Values estimated by a neural network for possibly hypothetical materials (not simulated directly):

Formula; Space group; Case; Functional; Remark; Result
Rb₂TlAlO₄; I4̄; -; ML-PBEsol+U; -; electronic permittivity 3.69
amorphous Cu63Ni16P21; -; -; ML-r2SCAN meta-GGA; a learned potential made the glass; formation energy -0.07 eV/atom
Ir₂(SeO₃)₃; Pnma; Cl-on-O substitution (Cl_O), under the most favorable growth conditions for the defect; ML-r2SCAN with HSE06 band edges; further charges may be stable; formation energy with Fermi level in mid gap 2.30 eV
TiNb₂Mo; P4/mmm; (1 1 0) slab; ML-r2SCAN meta-GGA; -; work function 4.55 eV